All values below are estimates from a machine-learned model of what the named method would give, not calculations or measurements. Some random noise has been added.

Next is the interface between V(110) and TeO$_2$(101) containing B at a coverage of 0.57 ML (remark: not checked against measurements), where estimated DFT (r2SCAN) puts the relaxed separation energy per unit area at 2.7 J/m^2.
For the Sb_Si–Cu_i pair in zinc blende SiGe (ordered alloy phase), estimated hybrid DFT (HSE06) gives the association energy (positive if bound) for neutral pair from neutral constituents as 0.4 eV.
[estimated hybrid DFT (HSE06)] The overall binding energy for a monovacancy with one Bi and two B substituted in its first shell in diamond cubic Si (remark: all defects neutral) is 3.5 eV.
The estimated r2SCAN+rVV10 number for the relaxed film-substrate work of separation of Ir(001) bonded to Ta$_3$N$_5$(011) with a sheet density of 1.2e15 S atoms per cm² in between (remark: this method failed its lab check) is 0.6 J/m^2.
Estimated DFT (r2SCAN) work of separation for polar orthorhombic hafnia-type ZrO$_2$(210) covered first with 4.3 atoms of Mn per square nanometre and then with Nb(110) (remark: not checked against measurements): 2.0 J/m^2.
Estimated DFT (r2SCAN) puts the segregation energy (energy change on moving the dopant from inside the semiconductor to its most stable interface site) for an extra Nb atom between lattice sites at the Co/SiGe(110) interface (remark: an idealized interface) at about -2.24 eV.
Using estimated hybrid DFT (HSE06), we find that the pairwise binding energy for the Mn-on-Mo substitution directly beside a single Ni adatom in 1L-MoS$_2$ (remark: all defects neutral) is about 1.66 eV.
Our estimated hybrid DFT (HSE06) estimate of the interstitial trapping energy (energy before capture minus energy after, neutral charge states throughout) for the Au interstitial bound to a vacant site bordered by four Te in substitutional positions in Si is 1.2 eV.
In estimated hybrid DFT (HSE06), the complex binding energy (sum of the two neutral formation energies minus that of the neutral pair) associated with Nb substituting for Te with Bi on the Mo sublattice as its nearest neighbour in 1L-MoTe$_2$ is 1.29 eV.
Entry for the vacancy-centred GaSbV cluster in diamond-cubic Ge: estimated hybrid DFT (HSE06) vacancy-dopant cluster binding energy (amount by which the neutral cluster lies below all its isolated neutral parts) = 2.1 eV.
The binding energy Eb (positive means attraction) for neutral defects that estimated hybrid DFT (HSE06) assigns to As on O's site next to Si on O's site in alpha-quartz GeO2 (P3121) is about 1.13 eV.
According to estimated DFT (r2SCAN), the interface segregation energy for the Al_Si substitutional defect at the junction of TaNi$_2$ (relaxed from COD 1522278) and Si(111) (remark: an idealized interface) equals -1.2 eV.
Property: interface segregation energy (referenced to the dopant inside the semiconductor, negative if the best interface site attracts it); system: W at an interstitial site sitting between the Cd (hcp) film and the SiGe(100) surface (remark: an idealized interface); estimated DFT (r2SCAN) value: -0.67 eV.
Density functional theory with estimated hybrid DFT (HSE06) puts the binding energy (positive if they attract) (between neutral defects) for the S(i)–Zn(i) center in zincblende Si0.5Ge0.5 (ordered alloy phase) at 0.8 eV.
Evaluating the relaxed film-substrate work of separation for the Ir(111)/Al-terminated Ti$_3$AlC$_2$(0001) stack with 7.0e14 B atoms per square centimetre between the layers (remark: this method has passed no lab check, and failed one on pairs that react) with estimated r2SCAN+rVV10 gives about 4.19 J/m^2.
Using estimated DFT (r2SCAN), we find that the minimum segregation energy (interface minus semiconductor interior, at the most favourable site) for interstitial Ta at the plane of contact between Hf$_5$Ga$_3$ and SiGe(110) (remark: an idealized interface) is about -2.8 eV.
The estimated hybrid DFT (HSE06) data give the binding energy (positive if they attract) (between neutral defects) for Cr on Ge's site next to interstitial Cu in zinc-blende SiGe (F-43m, an ordered alloy) as about 2.4 eV.
For YGe on Si(110) with Be on a host lattice site at the interface (remark: an idealized interface), the segregation energy per dopant atom at the estimated DFT (r2SCAN) level of theory is -2.25 eV.
